Surrogate-model predictions

{"compound": "β-Ga2O3", "system": "1NN complex of one C atom in place of a host O atom with Cd on the Ga sublattice", "method": "ML-estimated HSE06", "binding energy evaluated at the host's own trapped hole's level [eV]": 3.46}